Learned estimates of DFT results for real and hypothetical materials.

With ML-DD-RSH-CAM, we obtain for a nitrogen vacancy in Y₂(CN₂)₃ [R-3c] (remark: further charges may be stable) a (+/0) defect level above the top of the valence band of 5.06 eV.
With ML-DD-RSH-CAM, we obtain for a silicon-for-aluminum substitution in ordered Ga₀.₂₅Al₀.₇₅As [P-43m] (remark: further charges may be stable) a (+/0) defect level above the top of the valence band of 2.08 eV.
Calculations on a boron-on-copper antisite defect in CuB₂P₅ [I-42m] with ML-HSE06 (remark: further charges may be stable) yield a (+/0) defect level above the top of the valence band of 0.68 eV.
Calculations on a nitrogen-on-carbon antisite defect in C₉H₂₄Ga₂N₂ [P2/c] with ML-DD-RSH-CAM (remark: further charges may be stable) yield a (+/0) defect level above the top of the valence band of 2.48 eV.
Calculations on Cl on O's site in CaIn2O4 [Fd-3m] with ML-HSE06 (remark: further charges may be stable) yield a (+/0) defect level above the top of the valence band of 3.56 eV.
With ML-r2SCAN with HSE06 band edges, we obtain for As on O's site in NaZnPO4 [P21/c] (remark: further charges may be stable) a (+/0) defect level above the top of the valence band of 2.43 eV.
Calculations on Ga on Zn's site in Zn2SnSe4 [I-4] with ML-r2SCAN+rVV10 with HSE06 band edges (remark: further charges may be stable) yield a (+/0) defect level above the top of the valence band of 1.72 eV.
Calculations on an arsenic vacancy in Sr₃Cu₂Zn₂As₄ [P-3m1] with ML-HSE06 (remark: further charges may be stable) yield a (+/0) defect level above the top of the valence band of 0.37 eV.
Calculations on interstitial sodium in NaNb₃O₈ [Cmcm] with ML-DD-RSH-CAM (remark: further charges may be stable) yield a (+/0) defect level above the top of the valence band of 5.28 eV.
With ML-DD-RSH-CAM, we obtain for a zirconium-for-thulium substitution in Tm₃B₅O₁₂ [Pmna] (remark: further charges may be stable; 4f levels left out) a (+/0) defect level above the top of the valence band of 6.00 eV.
With ML-r2SCAN with HSE06 band edges, we obtain for a tin-for-indium substitution in InGaO₃ [R-3] (remark: further charges may be stable) a (+/0) defect level above the top of the valence band of 3.39 eV.
With ML-HSE06, we obtain for a lanthanum-for-lead substitution in PbSe [Fm-3m] (remark: further charges may be stable) a (+/0) defect level above the top of the valence band of 0.72 eV.